# Learned estimates of DFT results for known or invented materials (not calculations)

Calculations on Zr5Pd4CuSn5 (Imm2) with ML-DFT-r2SCAN yield a plasmonic figure of merit −ε′/ε″ at 633 nm of 0.00.
With ML-r2SCAN+rVV10, we obtain for Pb1 S4 Sn1 Tl2 (P-1) a 13 component of the elastic stiffness tensor in Voigt notation of 24 GPa.